A fitted model's guesses for real and hypothetical materials

P2Se3 (space group C2/m), (001) surface by ML-r²SCAN => surface energy per unit area 0.08 J/m^2
triclinic Cu3HgMgMn6S11 (space group P1, #1) by ML-r²SCAN and r²SCAN+rVV10 => static dielectric constant 10.2
BiB3O6 (space group P21) by ML-r²SCAN => bulk modulus B0 101 GPa
tetragonal Hf8MnPtZr4(110) (space group I4/mmm, #139) by ML-r²SCAN => r²SCAN ΔE_ads(H) -1.21 eV
cubic Ge3Sr4 (space group I-43d, #220), single Ge ↔ Sr site swap, charge: 0 by ML-r²SCAN+rVV10 => defect formation energy E_form of a closely spaced antisite pair 3.76 eV
interface between Ti (0001) and Ni2B (101) by ML-r²SCAN+rVV10 (remark: this method failed a lab check) => W_sep 5.36 J/m^2
orthorhombic NbRhTa2(111) (space group Ama2, #40) by ML-r²SCAN => surface energy per unit area 2.87 J/m^2
cubic ORuSe (space group P2_13, #198) by ML-r²SCAN+rVV10 => Tr(κL)/3 of the isotopically pure material at 300 K (BTE, r2SCAN functional) 29.4 W m⁻¹ K⁻¹
cubic HfInSb(110) (space group F-43m, #216) by ML-r²SCAN => surface energy per unit area 0.64 J/m^2
Ti0.52Si0.48O2 glass by ML-HSE (remark: a learned potential made the glass) => estimated E_gap (incl. tail states) 4.38 eV
tetragonal Ag3Bi9Ca5Y10 (space group P4_2/m, #84) by ML-r²SCAN => ħω_p 1.55 eV
NiGaCuAl (space group F-43m) by ML-r²SCAN => formation enthalpy -0.32 eV/atom